Surrogate-model predictions (not simulated directly):

With ML-r2SCAN, we obtain for La3Fe on amorphous ZrO2 (remark: a learned potential made the glass; this method failed a lab check) a WF_eff of 3.58 eV.

Calculations on a largely disordered LuZn electrode on a-HfO2 with ML-r2SCAN (remark: a learned potential made the glass; this method failed a lab check) yield a WF_eff of 3.40 eV.